Values estimated by a neural network for known or invented materials (not first-principles results):

Si<sub>2</sub>N<sub>2</sub>O(010) with a SrF<sub>2</sub>(111) overlayer | ML-r2SCAN+rVV10 with HSE06 band edges | valence band lineup (SrF<sub>2</sub> measured from Si<sub>2</sub>N<sub>2</sub>O): -3.53 eV